Within ML-r²SCAN, a film of RhIn on GaP(001) is found to have a specific interfacial energy of 0.9 J/m².
MgRh on 3C-SiC(110) was studied in ML-r²SCAN, where its specific interfacial energy equals 1.5 J/m².
Within ML-r²SCAN, a film of VPd$_2$ on AlGaN$_2$(10$\bar{1}$0) is found to have a specific interfacial energy of 1.6 J/m².
a film of Sc$_3$RuC$_4$ on Si(001) was studied in ML-r²SCAN, where its specific interfacial energy equals 0.3 J/m².
a film of Nb$_3$In on CdSe(10$\bar{1}$0) was studied in ML-r²SCAN, where its specific interfacial energy equals 0.4 J/m².
Within ML-r²SCAN, NbB on ZnO(000-1) is found to have a specific interfacial energy of -0.5 J/m².
a film of Tl on c-BN(110) was studied in ML-r²SCAN, where its specific interfacial energy equals 3.5 J/m².
a film of CoSi$_2$ on Ga$_2$AsP(001) was studied in ML-r²SCAN, where its specific interfacial energy equals 1.5 J/m².